Estimates, from a fitted model

Columns: ML-estimated band gap [electron-volts]; ML-estimated Young's modulus [GPa]; ML-estimated formation enthalpy [eV/atom]; ML-estimated room-temperature thermal conductivity [W/(m K)]
Cd0.96Zn0.04S: 2.46 49.3 -0.79 8.5
Sr3In4O9: 3.31 132 -2.35 3.42
Si2Sb5H3C2: 1.06 34.4 0.17 5.1
Ag12Gd2O16Pb5: 1.57 60 -1.00 0.70
Ge9HgMg3Rb6Se25: 2.13 28.4 -0.77 0.56
Au0.3Ag0.7P2: 1.14 83 -0.10 1.14
Te0.46Se0.54: 1.03 37.7 -0.03 1.63
GdAs2ClO4 (P4/mmm): 3.01 85 -2.14 2.32
Ag4S20Sm3Y9: 2.20 82 -1.99 1.10
La0.01Ti0.99O2: 3.19 250 -3.27 6.1
Bi6F8GaNa3O8: 3.73 72 -2.06 0.90
BrO3Tl: 4.24 34.6 -0.34 1.06
As7In8Sb: 0.27 68 -0.27 8.3
Ba3Cl8Co: 3.87 34.7 -2.43 1.00
Sb1.9In0.1Te2Se: 0.43 48.2 -0.17 0.71
Cl3EuRb: 3.05 27.0 -2.57 1.08